Estimates, from a fitted model

Slide 4: Ir2 Mn1 Si1 at a glance
ML-estimated elastic constant C11: 235 GPa